Estimates, from a fitted model

# ML-estimated second-order elastic constant C11 [GPa]; ML-estimated formation enthalpy [eV per atom]
W-Cd compound W$_3$Cd | 400 0.22
Co-Cu compound Co$_{0.92}$Cu$_{0.08}$ | 280 0.01
Mn-Ni-Sn compound Mn$_6$Ni$_{16}$Sn$_7$ | 160 -0.29
Ce$_2$Se$_2$O$_7$ | 130 -2.45
Co-Mn compound Co$_{3.7}$Mn$_{0.3}$ | 240 -0.02
In-Ni compound InNi$_8$ | 240 -0.07
Y-Gd-In compound Y$_{0.95}$Gd$_{0.05}$In$_3$ | 90 -0.53
AgFO$_3$ | 49 -0.25
Lu$_{0.8}$Se$_{0.2}$Ni$_2$B$_2$C | 290 -0.47
FeBrO | 120 -1.25
F1.4O0.6 | 7.7 -0.07
Si$_{0.05}$Ge$_{0.95}$O$_2$ (P3$_2$21) | 68 -1.99
In-Zr compound In$_{0.48}$Zr$_{0.52}$ | 170 -0.45
titanium silicide Ti$_3$Si | 210 -0.52
Gd-Al compound GdAl | 100 -0.48
V-Co compound V$_3$Co$_5$ | 280 -0.14
MnFePd | 170 -0.20
PN | 210 -0.02
Ta-Ti-V compound TaTiV | 180 -0.03
Br$_{2.261}$Cl$_{0.969}$Zr | 32 -1.75
PrCo10Cr2 (I4/mmm) | 210 -0.03
Ca0.85Ba0.15F2 | 140 -4.25
Cs9TlSi3F22 | 40 -3.22
ScBr$_3$ (scandium bromide) | 39 -1.99